Estimates, from a fitted model

Columns: ML-estimated formation enthalpy [eV/atom]; ML-estimated thermal conductivity [W/(cm K)]
Er1 In1 O3, -2.95 0.095
Ga2 S2 Se1, -0.95 0.0241
Mo1 N2 V1, -0.84 0.302
MgTeO4 (space group P2/c), -1.88 0.134
Cd2N6, 0.53 0.0296
europium disilicate, -3.37 0.0499
Cs8 I24 Mn2 Na3 Nd3, -1.57 0.00368
KH3O2, -1.33 0.0212
H5 Sb1, 0.27 0.0347
As1 Rh2 (space group Pnma), -0.46 0.128
Mg0.5Fe0.5O, -2.29 0.080
NaRb9Mg3H16, -0.31 0.0147
Fe1 Li2 O2, -1.86 0.0434
Mg1 Sn1, -0.20 0.61
Ce1 Fe1 Ir4, -0.47 0.072
GdC3, -0.16 0.170